These notes report only estimates from a machine-learned model of what the named methods would give, not calculations or measurements. Some random noise has been added.

The ML-estimated r2SCAN meta-GGA data give the relaxed film-substrate work of separation for the Ta (110)/GaN (10-10) interface with fluorine at an areal density of 3.0 nm^-2 (remark: not checked against measurements) as 1.9 J/m2.
Using ML-estimated r2SCAN+rVV10, we find that the relaxed separation work for Fe (110)/CaO (001) with 2/3 ML of oxygen between film and substrate (remark: this method failed a lab check: a work of adhesion's change between two substrates) is 0.80 J/m2.
Going by ML-estimated r2SCAN meta-GGA, the work of separation (relaxed, with the impurity staying on whichever surface gives the lower energy) for Tl (0001) in contact with KBr (001) across an interface containing carbon impurities at 7.0e14 cm⁻² (remark: not checked against measurements) should be 0.0 J/m2.
Going by ML-estimated r2SCAN meta-GGA, the relaxed work of separation (impurity left on the energetically preferred surface) for a film of Au (001) on MgGa2O4 (001) with chlorine at a coverage of 0.25 ML at the interface (remark: not checked against measurements) should be 0.3 J/m2.
The ML-estimated r2SCAN+rVV10 functional places the relaxed work of separation for Cu (001) bonded to Ta3N5 (110) with an amount of aluminum equivalent to 0.88 ML in between (remark: this method failed its lab check) at about 1.39 J/m2.
We report the ML-estimated r2SCAN meta-GGA relaxed adhesion energy (work per area to split the interface, minimized over which surface keeps the impurity) for the In (101)-on-TiN (110) interface carrying boron at 1/4 monolayer coverage (remark: not checked against measurements) as 1.2 J/m2.
